(012) Cd$_3$Cr$_9$TeS$_{15}$ surface (Pm) by ML-r2SCAN+rVV10 -> surface energy 0.9 J/m²
amorphous Ge42Ga4Si9Se45 by an ML model of a learned potential -> density 4.4 g/cm³
amorphous Si$_{0.58}$Ba$_{0.28}$Ca$_{0.14}$O$_{1.58}$ by ML-r2SCAN with HSE06's shift (remark: a learned potential made the glass; this method failed a lab check) -> predicted Tauc gap 6.2 eV
Ag$_3$As$_2$K$_2$Rb(0001) (R-3m, no. 166) by ML-r2SCAN+rVV10 -> surface energy 0.4 J/m²
Ba$_3$Ag$_2$Ge$_4$ (C2/m) by ML-DFT (r2SCAN) -> bulk modulus 46 GPa
amorphous Ga$_{0.59}$S$_{0.41}$ by an ML model of a learned potential -> density 3.9 g/cm³
NaScHf$_2$S$_6$ (P$\bar{3}$1m), T = 300 K by ML-r2SCAN+rVV10 -> isotopically pure lattice thermal conductivity 4 W/(m K)
Hf$_3$Te$_2$ (I4/mmm) by ML-r2SCAN, from the Fermi surface -> mean plasma frequency 3.0 eV
LaInS2 (P63/mmc), (11-21) surface by ML-r2SCAN+rVV10 -> surface energy 0.5 J/m²
V3Ni2Sn2As8O20 (P-4b2) by ML-r2SCAN+U -> shear modulus 27 GPa
Cs$_2$MoCl$_6$ (Fm$\bar{3}$m) by ML-r2SCAN+U+rVV10 and HSE06 -> static permittivity 5.1
Li4Mn3Ti2O9 (P63cm) by ML-r2SCAN+U -> predicted band gap 1.7 eV
K$_4$SrAs$_2$ (R$\bar{3}$m) by ML-hybrid DFT (HSE06) -> predicted band gap 1.0 eV
La2PtSn6 (Cmmm) by ML-DFT (r2SCAN) -> energy of formation -0.7 eV per atom
RbSc$_3$As$_2$TeS (P2$_1$/m) by ML-DFT (r2SCAN) -> energy of formation -1.6 eV per atom
C$_3$Ti$_2$O$_7$ (R$\bar{3}$c), neutral O monovacancy, O-rich conditions by ML-DFT (r2SCAN) -> defect formation energy 4.7 eV